Machine-learning estimates, not calculations

cubic In2O3, substitutional Se on the O site paired with one O atom in an interstitial position at nearest-neighbour distance; ML-estimated HSE06 (remark: shallow levels aren't counted); (+5/+2) level measured from the valence band maximum: 0.74 eV